1. In0.75Ga0.25As0.5P0.5/Al0.75Ga0.25As on InP(001): ML-HSE06 + spin-orbit coupling (remark: this method failed a lab check) Ec(Al₀.₇₅Ga₀.₂₅As) - Ec(In₀.₇₅Ga₀.₂₅As₀.₅P₀.₅) 0.58 eV
2. orthorhombic Al₂₁Hf₇Sm₂Zn₃₁ (space group Imm2): ML-DFT (r2SCAN) K0 107 GPa
3. tetragonal O₆PdSb₂ (space group P4₂/mnm): ML-G0W0 with spin-orbit coupling predicted Eg 1.53 eV
4. orthorhombic Br₅CaLiRb₂ (space group Cmc2₁): ML-hybrid DFT (HSE06) predicted Eg 5.54 eV